# Output of a DFT surrogate for materials that may not exist (not calculations)

## GePbO4 (space group Pc, no. 7)
ML-r2SCAN results
formation energy: -1.31 eV per atom